Learned estimates of DFT results for materials that may not exist (not simulated directly)

ML-r2SCAN+rVV10 with HSE06 band edges run on MoSi2(110) on top of AlP(110) (remark: this method failed a lab check) finished: electron barrier = 0.8 eV
ML-r2SCAN+rVV10 with HSE06 band edges run on B13C2(0001) on top of V2MoO8(010) (remark: this method failed a lab check) finished: electron barrier = -0.1 eV